Estimated by a model fitted to DFT

PdS (110)/CdF2 (110) by ML-estimated r²SCAN+rVV10 -> work of separation 0.41 J/m²
LaB6 (111)/V2AlC (0001) by ML-estimated r²SCAN+rVV10 -> work of separation 4.09 J/m²